Machine-learning estimates, not calculations

Within surrogate HSE, a pair made of Li incorporated on the Y sublattice and Zr incorporated on the Y sublattice in cubic O<sub>3</sub>Y<sub>2</sub> in Ia-3, cubic (remark: shallow levels aren't counted) is found to have an E<sub>CBM</sub> - E(1-/0) of 4.58 eV. Ru migration by the interstitial mechanism in SiC in F-43m (3C, charge +1) was studied in surrogate r²SCAN, where its migration barrier equals 2.03 eV. Within surrogate HSE, a pair made of substitutional N and substitutional Si in diamond (C) is found to have a binding energy (Fermi level at the valence band maximum, positive means attraction) of 1.14 eV. A pair made of C incorporated on the Ga sublattice and P incorporated on the As sublattice in zinc-blende AsGa in F-43m, cubic was studied in estimated HSE (remark: shallow levels aren't counted), where its E(0/1+) - E<sub>VBM</sub> equals 1.1 eV. Within surrogate HSE, a pair made of P incorporated on the Zr sublattice and S incorporated on the O sublattice in baddeleyite (O<sub>2</sub>Zr) (remark: shallow levels aren't counted) is found to have an E(5+/7+) - E<sub>VBM</sub> of 0.6 eV. Within ML-estimated r²SCAN, Ge migration by the vacancy mechanism in W in Im-3m (bcc, on W's site, paired with a vacancy of W) is found to have a migration barrier of 2.18 eV. Ga on Zn's site next to Sb on Zn's site in wurtzite ZnO in P63mc was studied in surrogate HSE (remark: shallow levels aren't counted), where its E(3+/4+) - E<sub>VBM</sub> equals 1.11 eV. Within ML-estimated HSE, F on N's site next to interstitial Cl in wurtzite GaN in P63mc is found to have a binding energy (F<sub>N</sub><sup>••</sup> + Cl<sub>i</sub><sup>•</sup> -> (F<sub>N</sub>–Cl<sub>i</sub>)<sup>•••</sup>, positive means attraction) of -0.68 eV. Within ML-HSE, migration of the Fe interstitial in polar orthorhombic HfO<sub>2</sub> in Pca2<sub>1</sub>, orthorhombic (charge state 0) is found to have a migration barrier of 1.6 eV. A pair made of Mg incorporated on the Si sublattice and an interstitial Li atom in β-N<sub>4</sub>Si<sub>3</sub> in P6<sub>3</sub>/m, hexagonal was studied in estimated HSE (remark: shallow levels aren't counted), where its E(1-/0) - E<sub>VBM</sub> equals 0.77 eV. Migration of the Zn interstitial in corundum Al<sub>2</sub>O<sub>3</sub> in R-3c, rhombohedral (charge state 0) was studied in estimated r²SCAN, where its migration barrier equals 1.42 eV. Cr migration by the vacancy mechanism in Ge in Fd-3m (diamond-cubic, on Ge's site, paired with a vacancy of Ge, charge +1) was studied in estimated r²SCAN, where its migration barrier equals 1.04 eV. Within ML-predicted HSE, a pair made of Cl incorporated on the O sublattice and Si incorporated on the Ge sublattice in rutile GeO<sub>2</sub> in P4<sub>2</sub>/mnm, tetragonal is found to have a binding energy (Fermi level at the valence band maximum, positive means attraction) of -0.03 eV. Migration of the Lu interstitial in zinc-blende GaP in F-43m, cubic (charge state +3) was studied in ML-predicted r²SCAN, where its migration barrier equals 1.73 eV. Co-vacancy-assisted migration of Co-site Sb in hcp Co in P6<sub>3</sub>/mmc, hexagonal was studied in estimated r²SCAN, where its migration barrier equals 0.89 eV. Within ML-r²SCAN, migration of the Ge interstitial in zinc-blende InP in F-43m, cubic (charge state +4) is found to have a migration barrier of 1.93 eV. C on Ge's site next to P on Si's site in zinc-blende SiGe in F-43m (an ordered alloy) was studied in estimated HSE, where its binding energy (C<sub>Ge</sub><sup>×</sup> + P<sub>Si</sub><sup>•</sup> -> (C<sub>Ge</sub>–P<sub>Si</sub>)<sup>•</sup>, positive means attraction) equals -0.37 eV. Within surrogate HSE, a pair made of substitutional As and an interstitial Li atom in diamond cubic Si in Fd-3m, cubic is found to have a binding energy (neutral defects, positive means attraction) of 0.04 eV. Within ML-HSE, a pair made of an O-site vacancy and an interstitial C atom in rhombohedral AlLaO<sub>3</sub> (remark: shallow levels aren't counted) is found to have an E<sub>CBM</sub> - E(0/1+) of 1.87 eV. P on O's site next to Sc on Ce's site in ceria (CeO2) in Fm-3m was studied in ML-HSE (remark: shallow levels aren't counted), where its E(4+/6+) - E<sub>VBM</sub> equals 1.32 eV. Within ML-estimated HSE, a pair made of Zn incorporated on the La sublattice and an interstitial Ni atom in A-La<sub>2</sub>O<sub>3</sub> (remark: shallow levels aren't counted) is found to have an E(0/1+) - E<sub>VBM</sub> of 2.42 eV. Within ML-HSE, a pair made of Mg incorporated on the Zn sublattice and Si incorporated on the Zn sublattice in GaInO<sub>4</sub>Zn in P2/m, monoclinic (ordered alloy phase) is found to have a binding energy (Mg<sub>Zn</sub><sup>×</sup> + Si<sub>Zn</sub><sup>••</sup> -> (Mg<sub>Zn</sub>–Si<sub>Zn</sub>)<sup>••</sup>, positive means attraction) of 0.04 eV. La on Zr's site next to Na on Hf's site in HfZrO4 in Pc (an ordered alloy) was studied in ML-predicted HSE (remark: shallow levels aren't counted), where its E(1-/0) - E<sub>VBM</sub> equals 1.06 eV. Vanadium migration by the interstitial mechanism in AlN in P63mc (wurtzite, charge +3) was studied in estimated HSE, where its migration barrier equals 2.05 eV. A pair made of C incorporated on the O sublattice and N incorporated on the O sublattice in β-Ga<sub>2</sub>O<sub>3</sub> in C2/m, monoclinic was studied in surrogate HSE, where its binding energy (C<sub>O</sub><sup>×</sup> + N<sub>O</sub>′ -> (C<sub>O</sub>–N<sub>O</sub>)′, positive means attraction) equals 1.13 eV. Fe migration by the interstitial mechanism in ZrSiO4 in I41/amd (zircon-type, charge +1) was studied in estimated r²SCAN, where its migration barrier equals 0.43 eV. A pair made of Se incorporated on the F sublattice and a Ca-site vacancy in alpha-CaF<sub>2</sub> was studied in surrogate HSE (remark: shallow levels aren't counted), where its E(2+/3+) - E<sub>VBM</sub> equals 1.7 eV. Ti-vacancy-assisted migration of Ti-site B in hcp Ti in P6<sub>3</sub>/mmc, hexagonal was studied in estimated r²SCAN, where its migration barrier equals 1.12 eV. Ni migration by the vacancy mechanism in ZnS in F-43m (zinc-blende, on Zn's site, paired with a vacancy of Zn, charge -2) was studied in ML-r²SCAN, where its migration barrier equals 1.55 eV. C-vacancy-assisted migration of C-site Ni in rock-salt CTa in Fm-3m, cubic was studied in ML-predicted r²SCAN, where its migration barrier equals 3.99 eV. Within estimated HSE, Na on W's site next to P on Se's site in 2H-WSe2 in P63/mmc (remark: shallow levels aren't counted) is found to have an E(2-/1-) - E<sub>VBM</sub> of 0.81 eV. A pair made of Ge incorporated on the B sublattice and Se incorporated on the As sublattice in cubic AsB in F-43m, cubic was studied in surrogate HSE, where its binding energy (neutral defects, positive means attraction) equals 0.98 eV.